Surrogate-model predictions

formula  space group  case  method  remark  result
In0.5Ga0.5As, with In and Ga in alternate (001) planes (the real alloy is mostly random)  -  nearest-neighbor pair of interstitial sodium and a silicon atom occupying an indium site  estimated HSE06  -  binding energy (positive if they attract) (Fermi level at the conduction band's bottom) -0.4 eV
GaN  P63mc  Ag interstitial with charge +2, wurtzite  estimated r2SCAN  -  hopping barrier for long-range diffusion 0.81 eV
sinoite (Si2N2O)  -  N on the O sublattice paired with the V_Si defect at nearest-neighbour distance  ML-HSE06  shallow levels aren't counted  E(-4/-5) − E_VBM 5.34 eV
4H-SiC  -  S replacing a C atom next to a S atom occupying a Si site  ML-estimated HSE06  shallow levels aren't counted  ε(+4/+2) referenced to the valence band edge 0.35 eV
β-Ga2O3  -  complex of substitutional In on the Ga sublattice and a Cu atom at an interstitial site  estimated HSE06  shallow levels aren't counted  +2/+1 level relative to the VBM 1.87 eV
silicon  -  beryllium substituting for silicon paired with hydrogen at a silicon site  surrogate HSE06  -  binding energy of the complex formed via Be_Si(-2) + H_Si(-1) + h⁺ → Be_Si–H_Si(-2) 0.05 eV
α-quartz SiO2  -  interstitial F next to interstitial Na  surrogate HSE06  -  pair binding energy (F_i(0) + Na_i(+1) → F_i–Na_i(+1)) 0.25 eV
β-Si3N4  -  interstitial Sb atom in the -1 charge state  surrogate r2SCAN  -  diffusion barrier 0.31 eV
hexagonal La2O3  P-3m1  F replacing an O atom next to a Ni interstitial  estimated HSE06  -  binding energy of the pair in charge state -2 0.68 eV
zircon-type HfSiO4  -  Ge occupying one Si site and La substituting for Hf on neighbouring sites  ML-predicted HSE06  -  pair binding energy (Ge_Si(-2) + La_Hf(-1) → Ge_Si–La_Hf(-3)) -0.38 eV
B3 AlAs  -  La on Al's site next to Mn on Al's site  ML-estimated HSE06  shallow levels aren't counted  ε(0/-1) above the valence band maximum 0.99 eV
TiO2  I41/amd  As on Ti moving with a neighbouring V_Ti with charge -3, anatase  ML-r2SCAN  -  migration energy 2.48 eV